Surrogate-model predictions

1. zincblende AlAs [F-43m, No. 216], defect pair of calcium substituting for aluminum and chlorine substituting for arsenic: ML-estimated HSE06 hybrid DFT (remark: shallow levels aren't counted) Ec − ε(0/-) 0.32 eV